| formula | functional | remark | Young modulus [GPa] |
|---|---|---|---|
| amorphous C88Ti12 at 2.632 g/cm³ | ML-r²SCAN+rVV10 | a learned potential made the glass | 363 |
| a-Al41B6Cr53 (ρ = 2.462 g/cm³) | ML-r²SCAN+rVV10 | a learned potential made the glass | 149 |
| non-crystalline SiAlOxNy (Si:Al = 53:47, O:N = 65:35) | ML-r²SCAN+rVV10 | a learned potential made the glass | 159 |
| non-crystalline Y0.67Nb0.33O1.83 | ML-r²SCAN+rVV10 | a learned potential made the glass | 107 |
| non-crystalline W0.6C0.4 | ML-r2SCAN | a learned potential made the glass; the modulus is about 15% above a fully relaxed glass's | 262 |
| non-crystalline P11Se37Te41Zr11 | ML-r²SCAN+rVV10 | a learned potential made the glass | 20 |
| a-B17Cu55Fe15Zr13 | ML-r2SCAN | a learned potential made the glass; the modulus is about 15% above a fully relaxed glass's | 113 |
| a-Fe78Hf10Si8W4 | ML-r2SCAN | a learned potential made the glass; the modulus is about 15% above a fully relaxed glass's | 144 |
| non-crystalline Sn0.61Zn0.26Hf0.13O1.74 | ML-r²SCAN+rVV10 | a learned potential made the glass | 125 |
| non-crystalline Sn0.67Zn0.25Zr0.08O1.75 | ML-r²SCAN+rVV10 | a learned potential made the glass | 123 |
| non-crystalline B49Fe26Zr25 | ML-r2SCAN | a learned potential made the glass; the modulus is about 15% above a fully relaxed glass's | 198 |
| non-crystalline SiZrOxNy (Si:Zr = 52:48, O:N = 88:12) | ML-r²SCAN+rVV10 | a learned potential made the glass | 103 |
| non-crystalline AlSiOxNy (Al:Si = 74:26, O:N = 95:5) | ML-r²SCAN+rVV10 | a learned potential made the glass | 136 |
| non-crystalline Hf0.26Nb0.26Ta0.26Al0.22O2.15 | ML-r²SCAN+rVV10 | a learned potential made the glass | 105 |
| non-crystalline Sc0.84Hf0.16O1.58 | ML-r²SCAN+rVV10 | a learned potential made the glass | 141 |
| non-crystalline Al0.35In0.31Sn0.21Zn0.13O1.54 | ML-r²SCAN+rVV10 | a learned potential made the glass | 122 |